- NaBiSe2 (C2/c), (110)-oriented surface: ML-r²SCAN+rVV10 valence band maximum below the vacuum level 4.71 eV
- La2Y3H15O15 (C2/c), (001) surface: ML-r2SCAN meta-GGA valence band maximum below the vacuum level 5.43 eV
- BaTa3GaGeO11 (P1), (20-1)-oriented surface: ML-r2SCAN meta-GGA valence band maximum below the vacuum level 6.09 eV
- Cs4SrErOF7 (P3m1), (02-21)-oriented surface: ML-r2SCAN meta-GGA (remark: 4f levels left out) valence band maximum below the vacuum level 3.30 eV
- Ca23CdZr4O32 (Cmmm), (110)-oriented surface: ML-r2SCAN meta-GGA valence band maximum below the vacuum level 4.45 eV
- SnPd2S4 (Cm), (101) surface: ML-r²SCAN+rVV10 valence band maximum below the vacuum level 5.72 eV
- Al3In12GaP16 (P2/c), (010) surface: ML-r2SCAN meta-GGA valence band maximum below the vacuum level 5.38 eV
- Ba2BeSi2O7 (P-421m), (102)-oriented surface: ML-r2SCAN meta-GGA valence band maximum below the vacuum level 5.53 eV